Compound, Space group, System, Functional, Remark, Result
SiC(110) [F-43m] on top of rhombohedral Bi₂Te₃(0001), -, -, ML-r2SCAN+rVV10 with HSE06 band edges, -, VBM of the film relative to the substrate -0.65 eV
Ac3Gd2V2Se3Br3O20, C2/m, -, ML-r2SCAN, -, average electron effective mass 8.2 m0
MgHfSe₂, P6₃/mmc, "V(Se)[0] defect, Se-rich", ML-r2SCAN+rVV10, -, formation energy 4.37 eV
K₂Ca₃Sn₂₀P₁₀, Pmmm, -, ML-r2SCAN, -, intrinsic resistivity at 300 K 85 μΩ cm
KAg₂PSe₃S, Cm, -, ML-r2SCAN+rVV10, -, effective mass of a hole (m*h) 0.48 m0
Cu₅AlO₄, Pnna, "V(Al)[0] defect, Al-rich", ML-r2SCAN, -, formation energy 7.78 eV
Ti₈Ni₄Sn₃Ge₃C₄, P-6m2, -, ML-r2SCAN, -, bulk modulus K 153 GPa
crystalline Pb3VN4 on amorphous Al2O3 with 7 O/nm² between them, -, -, ML-r2SCAN, a learned potential made the glass; this method failed a lab check, effective metal work function 5.12 eV
Bi₇As₃, R3m, -, ML-r2SCAN+rVV10, -, bare plasma frequency ωpl 1.67 eV
MgTaPdO₃F₃, P-1, -, ML-r2SCAN, -, effective mass of a hole (m*h) 7.0 m0
"amorphous germanium-antimony-selenium-sulfur (6 at.% Ge, 24 at.% Sb, 66 at.% Se and 4 at.% S)", -, -, ML-r2SCAN+rVV10, a learned potential made the glass, formation energy -0.12 eV per atom
HfZrSb, I4/mmm, -, ML-r2SCAN, -, estimated band-gap energy 0.00 eV
"amorphous germanium-arsenic-selenium-sulfur (4 at.% Ge, 30 at.% As, 61 at.% Se and 5 at.% S)", -, -, ML-r2SCAN, a learned potential made the glass, static dielectric constant 10.0
LaVTe₂(100) surface, P2₁/c, -, an ML model of the study of adsorption in HSE06 (starting from r2SCAN+rVV10's structures), -, HSE06 ΔE_ads(S) -1.59 eV
Ba₅AuTe₄(310) surface, I4/m, -, ML-RPBE, -, RPBE ΔE_ads(*H) -0.19 eV
V₃Cr₃MoW(111) surface, Pm-3n, -, ML-r2SCAN, -, workfunction 4.00 eV
amorphous Mn71Ag17Al12 oxide, -, -, ML-r2SCAN, a learned potential made the glass, static dielectric constant 13.7
Ag2HgPbSeS3, Cm, "neutral Ag vacancy, Ag-rich", ML-r2SCAN, -, formation energy 0.68 eV
C₈H₁₄ClN₃O₄(010) surface, P-1, -, an ML model of the study of adsorption in HSE06 (starting from r2SCAN's structures), -, HSE06 ΔE_ads(H) 0.79 eV
calcium monoselenide, Fm-3m, Eu(Ca) defect, ML-r2SCAN+rVV10 with HSE06 band edges, further charges may be stable, (+/0) level relative to the valence band maximum 0.81 eV
caesium tetrafluoroaluminate, P1, -, ML-r2SCAN, -, average electron effective mass 0.51 m0
MgHfTeO₆, P-31c, -, ML-PBEsol+U, -, εs 14.4
MgTiRuSn, F-43m, temperature: 300, ML-r2SCAN, -, direction-averaged phonon thermal conductivity of the isotopically pure crystal at 300 K from the Boltzmann transport equation with r2SCAN 7.1 W/m·K
Ta₂C/AlGaSb₂(110) Schottky junction, -, -, ML-r2SCAN, -, specific interface energy γi 1.38 J m-2